Every entry in this file is a machine-learned estimate of what the listed functional would return, not a calculated or measured result. Some random noise has been added.

Checked the estimated HSE06 binding energy for neutral pair from neutral constituents (energy cost of separating the pair) for a pair made of nitrogen replacing oxygen and interstitial gold (N_{O}–Auᵢ) in rutile (titanium(IV) oxide) and got about 1.25 eV.
When interstitial B next to interstitial Pt in wurtzite BeO (P63mc) is treated with estimated HSE06, the pairing energy for neutral defects (energy cost of separating the pair) is 1.9 eV.
For single-layer MoTe2 containing C substituting for Mo and F occupying one Mo site as nearest neighbours, the estimated HSE06 neutral-pair binding energy (positive when the pair is more stable than its separate neutral parts) is about 2.0 eV.
The value we adopt for the estimated HSE06 complex binding energy (isolated defects minus complex) for neutral defects of As on the O site complexed with an Al interstitial defect in antiferrodistortive strontium titanate is 3.8 eV.
In the estimated HSE06 description of an adsorbed Ta atom immediately neighbouring the Mo vacancy in single-layer MoS2, the pair stabilization energy (energy saved by combining two neutral defects into a neutral complex) is 7.4 eV.
Using estimated HSE06, we find that the association energy (positive if bound) for neutral defects for the Ru_B–Ag_i complex in zinc-blende BN is 2.3 eV.
System: a zinc interstitial adjacent to a ruthenium interstitial in C-type Y$_{2}$O$_{3}$; functional: estimated HSE06; complex binding energy (positive means attraction) for neutral pair from neutral constituents: 1.26 eV.
Property: binding energy (positive if they attract) (between neutral defects); system: an interstitial Sc atom complexed with an As dopant on a C site (Sc_i–As_C) in zinc-blende SiC; estimated HSE06 value: -0.1 eV.
With the estimated HSE06 functional, the binding energy of the complex (energy cost of separating the pair) for neutral pair from neutral constituents for Te on O's site next to interstitial N in bixbyite In2O3 (Ia-3) works out to about 0.8 eV.
Entry for a pair made of a N vacancy and substitutional Br on the N site in GaN (gallium nitride): estimated HSE06 pair binding energy (neutral defects, > 0 is attractive) = 1.76 eV.
